Machine-learning estimates for possibly hypothetical materials

O4Sr4Ti6Tl (space group P2_1/m), (1 2 1)-oriented surface by an ML model of the study of adsorption in HSE06 (starting from r2SCAN+rVV10's structures) => DFT-HSE06 adsorption energy of atomic hydrogen -1.14 eV
C4MoNb2Ti (space group R-3m), (0001)-oriented surface by ML-RPBE => DFT (RPBE) adsorption energy for O* -1.12 eV
Li7Au (space group Fm-3m), (111) surface by ML-RPBE => ΔE_ads(OH) at the RPBE level -2.08 eV
inverse spinel Co2NiO4 (space group Imma), (1 1 0)-oriented surface by an ML model of the study of adsorption in HSE06 (starting from r2SCAN's structures) => CO adsorption energy (HSE06) -1.22 eV
Ga3Mg2Zn5 (space group Ibam), (2 1 1)-oriented surface by ML-RPBE => DFT (RPBE) adsorption energy for H* 0.12 eV
CrNi2Si (space group Fm-3m), (1 1 0)-oriented surface by ML-RPBE => DFT (RPBE) adsorption energy for H* -0.55 eV
NbRh3Ta2 (space group Pmma), (0 0 1)-oriented surface by ML-r2SCAN meta-GGA => r²SCAN adsorption energy of H -0.81 eV
OScTi2 (space group Cmmm), (1 0 0)-oriented surface by ML-RPBE => DFT (RPBE) adsorption energy for O* -3.08 eV
C3Co2Ni4Si (space group P6_3/mcm), (0001)-oriented surface by ML-RPBE => DFT (RPBE) adsorption energy for H* -0.41 eV
GaNY2 (space group P6_3/mmc), (10-10)-oriented surface by ML-r2SCAN meta-GGA => adsorption energy of H2O calculated with the r²SCAN functional -0.94 eV
Cu2O21Ra6Re4 (space group R-3m), (10-11)-oriented surface by ML-r2SCAN meta-GGA => r²SCAN adsorption energy of F -0.38 eV
Ru2Zr (space group Pnma), (0 1 3)-oriented surface by an ML model of the study of adsorption in HSE06+D4 (starting from r2SCAN's structures) => ΔE_ads(HCOO) at the HSE06-D4 level -3.29 eV
La2Th2UO10 (space group R-3m), (01-18) surface by an ML model of the study of adsorption in HSE06+D4 (starting from r2SCAN's structures) => hydrogen adsorption energy E_ads at the HSE06-D4 level -0.62 eV
As4Ca3Cu2Zn2 (space group P-3m1), (10-11)-oriented surface by ML-BEEF-vdW, on RPBE's structures => adsorption energy ΔE_N calculated with the BEEF-vdW functional 1.38 eV
Sc2MgAu6 (space group C2/m), (010) surface by ML-RPBE => DFT (RPBE) adsorption energy for H* 0.06 eV
As3Sc3Sr (space group R3m), (11-23)-oriented surface by ML-RPBE => DFT (RPBE) adsorption energy for H* -0.80 eV
I7SeTa3 (space group P6_3mc), (10-10)-oriented surface by ML-RPBE => DFT (RPBE) adsorption energy for N* 1.25 eV
NbSi (space group P213), (100) surface by ML-r2SCAN meta-GGA => r²SCAN adsorption energy of S -2.14 eV
Pd2Au2Al (space group I4/mmm), (101) surface by ML-r2SCAN meta-GGA => r²SCAN adsorption energy of F -0.75 eV
BaCa8Sr6 (space group R-3), (01-12)-oriented surface by an ML model of the study of adsorption in HSE06 (starting from r2SCAN's structures) => DFT-HSE06 adsorption energy of atomic hydrogen -0.77 eV
N2ScZr2 (space group R-3m), (10-17)-oriented surface by an ML model of the study of adsorption in HSE06+D4 (starting from r2SCAN's structures) => hydrogen adsorption energy E_ads at the HSE06-D4 level -1.65 eV
Ni4Ti3V2 (space group P-3m1), (0001)-oriented surface by ML-RPBE => DFT (RPBE) adsorption energy for H* -0.54 eV
BiCsGe (space group C222_1), (0 4 1)-oriented surface by an ML model of the study of adsorption in HSE06 (starting from r2SCAN's structures) => CO adsorption energy (HSE06) -0.18 eV
Ni3Si (space group P4/mbm), (1 0 1)-oriented surface by an ML model of the study of adsorption in HSE06 (starting from r2SCAN's structures) => CO adsorption energy (HSE06) -2.11 eV